Estimated by a model fitted to DFT

- SiTe$_{2}$(01$\bar{1}$1) deposited on NiMnSb(111): estimated r²SCAN+rVV10 interfacial work of separation 1.94 J/m^2
- LiGa(100) deposited on Ca$_{2}$AsI(10$\bar{1}$4): estimated r²SCAN+rVV10 (remark: this method failed a lab check: work of separation) interfacial work of separation 0.84 J/m^2
- Lu(0001) deposited on BaS(100): estimated r²SCAN+rVV10 (remark: this method failed a lab check: work of separation) interfacial work of separation 1.01 J/m^2
- IrSi(101) deposited on ThSe$_{2}$(101): estimated r²SCAN+rVV10 (remark: this method failed a lab check: work of separation) interfacial work of separation 0.92 J/m^2
- Sb$_{2}$Se$_{3}$(100) deposited on Mg$_{2}$GeO$_{4}$(110): estimated r²SCAN+rVV10 interfacial work of separation 0.68 J/m^2
- HoTl(100) deposited on ZrRh$_{3}$(100): estimated r²SCAN+rVV10 interfacial work of separation 4.51 J/m^2
- Cmcm ScGe2(010) on C2/c Ta2O5(110): estimated r²SCAN+rVV10 (remark: this method failed a lab check: work of separation) interfacial work of separation 1.72 J/m^2
- TaSi$_{2}$(10$\bar{1}$1) deposited on IrF$_{3}$(01$\bar{1}$2): estimated r²SCAN+rVV10 (remark: this method failed a lab check: work of separation) interfacial work of separation 2.33 J/m^2
- Fm-3m CoSi2(110) on Pm-3m TiRu(110): estimated r²SCAN+rVV10 interfacial work of separation 4.54 J/m^2
- Ta$_{3}$Al$_{2}$C(110) deposited on Ge(110): estimated r²SCAN+rVV10 (remark: this method failed a lab check: work of separation) interfacial work of separation 3.08 J/m^2
- NbGa$_{3}$(101) deposited on Sr(10$\bar{1}$1): estimated r²SCAN+rVV10 interfacial work of separation 2 J/m^2
- Hf$_{3}$Ge$_{2}$(100) deposited on Pt(111): estimated r²SCAN+rVV10 interfacial work of separation 5.21 J/m^2
- fcc Co(110) deposited on Ni$_{2}$In$_{3}$(10$\bar{1}$0): estimated r²SCAN+rVV10 interfacial work of separation 2.97 J/m^2
- Fm-3m RbI(110) on Pnma TlF3(101): estimated r²SCAN+rVV10 interfacial work of separation 0.77 J/m^2
- Tb(0001) deposited on Ti$_{2}$GaC(0001): estimated r²SCAN+rVV10 interfacial work of separation 3.12 J/m^2
- HoS(100) deposited on Sb$_{2}$S$_{3}$(101): estimated r²SCAN+rVV10 (remark: this method failed a lab check: work of separation) interfacial work of separation 1.19 J/m^2
- P-3m1 ZrTe2(0001) on I4/mmm Sr4As2O(001): estimated r²SCAN+rVV10 (remark: this method failed a lab check: work of separation) interfacial work of separation 0.63 J/m^2
- R-3m LaSb5O12(10-14) on Pa-3 MgTe2(110): estimated r²SCAN+rVV10 interfacial work of separation 1.36 J/m^2
- GeAsSe(001) deposited on CdCN$_{2}$(01$\bar{1}$2): estimated r²SCAN+rVV10 interfacial work of separation 0.3 J/m^2
- I4/mcm CuAl2(101) on Pnma Ni2Ge(100): estimated r²SCAN+rVV10 interfacial work of separation 2.81 J/m^2
- ZnAl$_{2}$Se$_{4}$(100) deposited on CaHCl(001): estimated r²SCAN+rVV10 interfacial work of separation 0.21 J/m^2
- Pm-3m VTc(110) on R-3m Bi4Te3(10-14): estimated r²SCAN+rVV10 (remark: this method failed a lab check: work of separation) interfacial work of separation 2.6 J/m^2
- Fm-3m TiC(100) on Fd-3m LiZn(111): estimated r²SCAN+rVV10 interfacial work of separation 1.63 J/m^2
- Pm-3m SrTiO3(100) on P-3m1 Nd2O2Se(01-11): estimated r²SCAN+rVV10 interfacial work of separation 1.55 J/m^2